At the ML-r²SCAN+rVV10 with HSE06 band edges level, a manganese dopant on a magnesium site in Mg₃Te₂Se in Cc (in the growth limit that most favours this defect) (remark: further charges may be stable) shows an E_form (EF at midgap) of 0.0 eV.